# Estimates from a network trained on simulations for known or invented materials (not simulated directly)

When a (10-10) slab of BaW2O6 (P-31m) is calculated with ML-DFT-r2SCAN, the surface energy γ is 0.74 J/m^2.
We ran ML-DFT-r2SCAN on Ca2Fe7MoP7 (Cmmm) and found that its shear modulus is 63 GPa.
We ran ML-r²SCAN+rVV10 on amorphous Si68Sn14Mg13Al5 oxide (remark: a learned potential made the glass) and found that its formation energy relative to the pure elements is -2.76 eV atom⁻¹.
We ran ML-DFT-r2SCAN on a-SiO2/(B,In)O_x/a-HfO2 (B:In = 75:25 in the interlayer) (remark: a learned potential made the glass; this method failed a lab check; the HfO2 is largely crystalline) and found that its threshold voltage shift ΔV_th is -0.127 V.
When YAlTe2 (Pm) is calculated with ML-r²SCAN+rVV10, the hole mass is 0.244 m_0.
When Cs3FrCl4 (Cmmm) is calculated with ML-DFT-HSE06, the predicted band-gap energy is 5.96 eV.
We ran ML-r²SCAN+rVV10 on La and V on each other's sites in CaLa16V7Te16 (Cccm) (charge: 0) and found that its energy cost of swapping two nearby atoms is 2.59 eV.
When a-Ge–Te–Se (19 at.% Ge, 69 at.% Te and 12 at.% Se) is calculated with an ML model of a learned potential, the density is 5.21 g/cm³.
We ran ML-r²SCAN+rVV10 with HSE06 band edges on the Os(0001)/monolayer PdS2 contact (remark: this method failed a lab check) and found that its n-type Schottky barrier height is 0.80 eV.
We ran ML-r²SCAN+rVV10 on a-InMgGaZnOx (In:Mg:Ga:Zn = 70:12:11:7) (remark: a learned potential made the glass) and found that its formation energy relative to the pure elements is -1.90 eV atom⁻¹.
When CaNi2(AsO4)2 (P-3) is calculated with ML-r²SCAN+U and HSE06, the high-frequency dielectric constant ε_∞ is 3.10.
When SrSmCuSe3 (Immm) is calculated with ML-r²SCANh, the high-frequency dielectric constant ε_∞ is 6.42.
We ran ML-r²SCAN+rVV10 with HSE06 band edges on the trigonal BaMg2P2(0001)/cubic AlP(110) interface and found that its valence-band edge of BaMg2P2 above that of AlP is 0.17 eV.
We ran ML-DFT-r2SCAN on Pt alloyed with Y (T = 400 K) and found that its segregation free energy at grain boundaries (ΔF_seg) is -0.78 eV.
We ran ML-r²SCAN+rVV10 with HSE06 band edges on Fm-3m NiSi2(111) on C2/c Y2SiO5(11-1) (remark: this method failed a lab check) and found that its n-type Schottky barrier height is 2.12 eV.
We ran ML-r²SCAN+rVV10 on a-GaHfZrOx (Ga:Hf:Zr = 65:26:9) (remark: a learned potential made the glass) and found that its density is 6.46 g/cm³.
When a TiN(001)/B2O3(01−11) (trigonal boria structure) stack is calculated with ML-r²SCAN+rVV10 (remark: this method failed a lab check), the ideal work of separation (W_sep) is 0.40 J/m^2.
We ran ML-r²SCAN+U on ordered Mg0.5Zn0.5CoF4 (Pm) and found that its ΔE_f is -2.77 eV atom⁻¹.
When a neutral O vacancy in KIn2Ta4Si8O24 (P2/m) (O-rich growth conditions) is calculated with ML-DFT-r2SCAN, the E_f is 5.43 eV.
We ran ML-r²SCAN+rVV10 on Ir(111) on WO3(001) (monoclinic tungsten trioxide structure) (remark: this method failed a lab check) and found that its ideal work of separation (W_sep) is 0.69 J/m^2.
We ran ML-DFT-r2SCAN on the NbCr2/GaN(000-1) interface and found that its interfacial energy per unit area (γ_int) is 1.21 J/m^2.
When a neutral Te vacancy in Mg3Be2Zn3Te8 (C2) (Te-rich) is calculated with ML-r²SCAN+rVV10, the E_f is 3.51 eV.
When Fe3Bi2P4 (P-1) is calculated with ML-r²SCAN+rVV10, the predicted band-gap energy is 0.00 eV.
We ran ML-DFT-r2SCAN on a (100) slab of Hf2RhIn (P4/mmm) and found that its workfunction is 3.89 eV.
We ran ML-r²SCAN+rVV10 on C16H18CdN12O2S2 (P-1) and found that its hole mass is 12.2 m_0.
When interstitial Cs in Cs3Sb (P63/mmc) (in the growth that favours it most) is calculated with ML-r²SCAN+rVV10 with HSE06 band edges (remark: further charges may be stable), the formation energy with the Fermi level at midgap is 0.25 eV.
When a neutral Te vacancy in NiTe3 (P2_1/m) (Te-rich growth conditions) is calculated with ML-HSE06+D3, the E_f is 0.80 eV.
When P on C's site in C (Fd-3m) is calculated with ML-DD-RSH-CAM (remark: further charges may be stable), the (0/+1) CTL above the VBM is 4.80 eV.
When a Pt3Ru gate electrode on a-SiO2 is calculated with ML-DFT-r2SCAN (remark: a learned potential made the glass), the unrelaxed work of adhesion is 0.48 J/m^2.
We ran ML-DFT-HSE06 on Ba2SnSbO6 (I4/m) and found that its predicted band-gap energy is 0.00 eV.
When LaScO3/PbZrO3 on SrTiO3(001) is calculated with an ML model of a dielectric-dependent hybrid with spin–orbit coupling (remark: this method failed a lab check), the conduction-band edge of PbZrO3 above that of LaScO3 is -2.25 eV.
We ran ML-HSE06 with spin–orbit coupling on the InAs1−xPx (x = 0.6875)/InAs1−xPx (x = 0.125) heterojunction, strained to Al0.375Ga0.625Sb (001) (remark: this method failed a lab check) and found that its conduction-band edge of InAs0.875P0.125 above that of InAs0.3125P0.6875 is -0.25 eV.